Crystal & Space group & Theory & Hole mass [m_e] \\
\hline
C$_{12}$H$_{8}$FeN$_{4}$S$_{2}$ & C2/c & ML-r2SCAN+rVV10 & 7.7 \\
InGa$_{3}$Fe$_{4}$Bi$_{8}$O$_{24}$ & R-3 & ML-r2SCAN meta-GGA & 4.1 \\
Sr$_{2}$P$_{2}$S$_{6}$·10H$_{2}$O & P-1 & ML-r2SCAN+rVV10 & 7.8 \\
Ba$_{3}$SrGe$_{2}$ & Ibam & ML-r2SCAN meta-GGA & 0.44 \\
Cs3BiTe3 & Pnma & ML-r2SCAN+rVV10 & 3.5 \\
Sr$_{2}$ScNbN$_{4}$ & Pmn2$_{1}$ & ML-r2SCAN meta-GGA & 1.80 \\
UBa2Cs2S6 & C2/m & ML-r2SCAN+rVV10 & 2.42 \\
YCd2InO6 & R3 & ML-r2SCAN meta-GGA & 4.5 \\
KMnScS$_{3}$ & Cmcm & ML-r2SCAN meta-GGA & 3.5 \\
LiAcOSe & P4/nmm & ML-r2SCAN meta-GGA & 0.99 \\
NaSr4B3N6 & Im-3m & ML-r2SCAN meta-GGA & 1.01 \\
AlHfBO$_{5}$ & P4/nmm & ML-r2SCAN meta-GGA & 1.75 \\
Y2SeS2 & Immm & ML-r2SCAN+rVV10 & 0.76 \\
CdGaAlTe$_{2}$Se$_{2}$ & P-1 & ML-r2SCAN+rVV10 & 0.75 \\
SrCd$_{3}$Ti$_{4}$O$_{12}$ & Im-3 & ML-r2SCAN meta-GGA & 1.96 \\
corundum-type Tm$_{2}$S$_{3}$ & - & ML-r2SCAN meta-GGA & 0.98 \\